* SnBiPdAuS6 (P-1, #2), Te(Bi), in the growth that favours it most: ML-r2SCAN+rVV10 with HSE06 band edges (remark: further charges may be stable) formation energy with Fermi level in mid gap 0.44 eV
* amorphous SiO2/HfO2 interface with 10.9×10¹⁴ cations per cm² (50% Tc, 50% Y) added as an oxide layer: ML-DFT (r2SCAN) (remark: a learned potential made the glass; this method failed a lab check; the HfO2 is largely crystalline) threshold shift -0.296 V
* HgF2(111)/SrAs(10-10): ML-r2SCAN+rVV10 with HSE06 band edges valence offset (film less substrate) -2.53 eV
* KNaTe2O7 (P-1, #2): ML-DFT (r2SCAN) energy of formation -1.37 eV per atom
* In0.8125Ga0.1875As0.3125P0.6875–In0.5Al0.125Ga0.375As heterointerface, coherently strained to (001)-oriented In0.375Ga0.625As: ML-HSE06 + SOC (remark: this method failed a lab check) hole barrier from the first layer into the second -0.21 eV
* Cs2K4CuNiO5 (P-1): ML-DFT (r2SCAN) energy of formation -1.22 eV per atom
* barium zirconium germanide (Ba2Zr3Ge4) (P2_1/c, #14): ML-DFT (r2SCAN) energy of formation -0.74 eV per atom
* YMo2N3 (P4/mmm), (211) surface: ML-DFT (r2SCAN) surface energy 1.41 J/m²
* Ga0.1875In0.8125As–AlSb0.5As0.5 heterointerface, coherently strained to (001)-oriented In0.5Ga0.5As: ML-HSE06 + SOC (remark: this method failed a lab check) hole barrier from the first layer into the second 0.11 eV
* amorphous Hf52Si20Ni14Ta14 oxide: ML-r2SCAN+rVV10 (remark: a learned potential made the glass) Young's modulus 115 GPa
* Si7Mg3 (C2/m): ML-DFT (r2SCAN) energy of formation 0.06 eV per atom
* MgIn5Sn2 intermetallic (Pbam, #55), V(In)^×, In-rich: ML-DFT (r2SCAN) defect formation energy 0.03 eV
* vanadium zinc silicide (V2ZnSi3) (P-1, #2): ML-DFT (r2SCAN) plasma energy in r2SCAN 2.11 eV
* strontium silver bromide (SrAg4Br6) (I-42m, #121): ML-hybrid DFT (HSE06) estimated band gap 2.93 eV
* Ba0.5Sr0.5Zr0.5Hf0.5O3–Sr0.5Ba0.5TiO3 heterointerface, coherently strained to (001)-oriented SrTiO3: an ML model of a dielectric-dependent hybrid + SOC (remark: this method failed a lab check) electron barrier from the first layer into the second -1.72 eV
* Al2TeSe2 (I4_1md, #109): ML-hybrid DFT (HSE06) estimated band gap 3.24 eV
* FeRu2Al3 intermetallic (P4/mmm, #123), paired Ru-on-Fe and Fe-on-Ru antisites, charge: 0: ML-DFT (r2SCAN) energy to exchange two nearby atoms 0.29 eV
* SrZnAsH (P3m1, #156): ML-DFT (r2SCAN) electronic permittivity by r2SCAN 8.5
* In0.4375Ga0.5625As0.75P0.25–In0.625Al0.375As0.1875P0.8125 heterointerface, coherently strained to (001)-oriented InP: ML-HSE06 + SOC (remark: this method failed a lab check) electron barrier from the first layer into the second 0.57 eV
* Ta(110) on LiTaO3(10−10) (lithium niobate structure): ML-r2SCAN+rVV10 (remark: this method failed a lab check) work of separation 2.17 J/m²
* Na2Se(111)/RuIn3(101) interface, fit 4: ML-r2SCAN+rVV10 (remark: this method failed a lab check) work of separation 0.61 J/m²
* Rh(111)/WO3(010) (monoclinic tungsten trioxide type) stack: ML-r2SCAN+rVV10 with HSE06 band edges electron barrier 0.05 eV
* GaAs0.875P0.125/GaAs0.875Sb0.125 on GaAs(001): ML-HSE06 + SOC (remark: this method failed a lab check) electron barrier from the first layer into the second -0.11 eV
* amorphous As8Ge14S50Te28: ML-r2SCAN+rVV10 (remark: a learned potential made the glass) density 3.76 g/cm³
* Ag3Sb–AlN(000-1) interface: ML-r2SCAN with HSE06 band edges (remark: this method failed a lab check) electron barrier 3.91 eV
* Y3Ho2FeCo8 intermetallic (P-1, #2): ML-hybrid DFT (HSE06) (remark: 4f levels left out) estimated band gap 0.00 eV
* Pt3Sn(111)/CaO(001) (rock salt type) stack: ML-r2SCAN+rVV10 (remark: this method failed a lab check) work of separation 1.08 J/m²
* Rb9VSn3TeS12 (P-1, #2): ML-r2SCAN+rVV10 shear modulus 6.9 GPa
* Gd2BiO2(101)/InSe(0001) [P6_3/mmc] interface: ML-r2SCAN+rVV10 (remark: this method failed a lab check) work of separation 0.57 J/m²
* V2FeB2 (P4/mbm), (201) surface: ML-DFT (r2SCAN) surface energy 3.26 J/m²
* Np5Fe3Cl12 (Cmcm): ML-r2SCAN+U+rVV10 energy of formation -1.81 eV per atom
* Y2InS (I41/amd), neutral Y vacancy, Y-rich: ML-r2SCAN+rVV10 defect formation energy 2.77 eV